Estimates from a network trained on simulations for possibly hypothetical materials (not simulated directly)

When Cu<sub>8</sub>NiCo<sub>3</sub> (space group P-3m1, no. 164) is calculated with ML-r²SCAN, the solar absorptance at zero transmittance is 28.1 %.
We ran ML-r2SCAN and r2SCAN+rVV10 on lead fluorochloride (space group P4/nmm, no. 129) and found that its birefringence magnitude is 0.144.